single-layer HfSe2 on a ZrC (100) electrode by ML-r2SCAN+rVV10 with HSE06 band edges (remark: this method failed a lab check) → Schottky barrier Φn 0.17 eV
TaFe4Si3(001) slab (No. 140) by ML-DFT (r2SCAN) → electron work function 4.31 eV
Hf9Ta7N24 (No. 146) by ML-DFT (r2SCAN) → predicted Eg 0.00 eV
Ba2Au5Ge2 (No. 123) by ML-DFT (r2SCAN) → plasma frequency ωp 4.37 eV
La3Ga5O12 (No. 230), hydrogen interstitial by an ML model of the study of a defect (r2SCAN, against HSE06's band edges) (remark: further charges may be stable) → defect formation energy E_f (EF at midgap, most favorable chemical potentials) 0.38 eV
GaAsSe3(221) slab (No. 36), from the bulk band edges by ML-hybrid DFT (HSE06) → VBM depth below vacuum 5.80 eV
Ba2ZrS4 (001) deposited on ScS (100) by ML-r2SCAN+rVV10 (remark: this method failed a lab check) → work of separation 0.76 J/m²
Te5H12N8O8 (No. 82) by ML-r2SCAN+rVV10 → average electron effective mass 1.81 mₑ
beta-CaB4O7, neon interstitial, growth conditions giving the lowest defect formation energy by ML-r2SCAN with HSE06 band edges (remark: further charges may be stable) → formation energy for EF in the middle of the band gap 4.32 eV
HfZr on amorphous Al2O3 with 4.5 O/nm² between them by ML-DFT (r2SCAN) (remark: a learned potential made the glass) → W_sep (unrelaxed) 2.94 J/m²
single-layer HfSe2 on an Ir (111) electrode by ML-r2SCAN+rVV10 → Wad (unrelaxed) 1.15 J/m²
KReO4 (Pnma), (101) surface, from the bulk band edges by ML-DFT (r2SCAN) → VBM depth below vacuum 7.31 eV
48.1Al2O3·28.1TiO2·23.7GeO2 glass by ML-DFT (r2SCAN) (remark: a learned potential made the glass) → static relative permittivity 11.0
interface of AgNbO3 with AgTa0.5Sb0.5O3 on a (001) AgTaO3 substrate by an ML model of a dielectric-dependent hybrid + SOC (remark: this method failed a lab check) → electron barrier from the first layer into the second layer 1.06 eV
single-layer Bi2Te3 on a TiS2 electrode by ML-r2SCAN+rVV10 with HSE06 band edges (remark: this method failed a lab check) → Schottky barrier Φn 0.45 eV
43.4GeO2·20.5Al2O3·36.1WO3 glass by ML-DFT (r2SCAN) (remark: a learned potential made the glass) → static relative permittivity 7.01
Fe (100)/ScF3 (100) interface by ML-r2SCAN+rVV10 with HSE06 band edges (remark: this method failed a lab check) → Schottky barrier Φn 1.76 eV
Ac3CF5 (No. 6) by ML-DFT (r2SCAN) → predicted Eg 2.17 eV
MgTc2O6 (No. 136), Mg_Tc + Tc_Mg antisite pair, charge: 0 by ML-DFT (r2SCAN) → site-exchange energy for two neighboring atoms 0.88 eV
Zn(0001) on TaN-ended Ta2N(11−21) (ε-Fe2N structure) by ML-r2SCAN+rVV10 (remark: this method failed a lab check) → work of separation 2.55 J/m²
Mg4In10Ga (No. 87) by ML-DFT (r2SCAN) → formation energy from the elements -0.04 eV atom⁻¹
48.5MgO·39.2HfO2·9.3SrO·3.1Ta2O5 glass by ML-r2SCAN+rVV10 (remark: a learned potential made the glass) → Young's modulus of elasticity 124 GPa
single-layer MoSe2 on a Tl (0001) electrode by ML-r2SCAN+rVV10 → Wad (unrelaxed) 0.48 J/m²
73.4SnO2·13.9La2O3·12.7In2O3 glass by ML-r2SCAN+rVV10 (remark: a learned potential made the glass) → mass density ρm 6.53 g/cc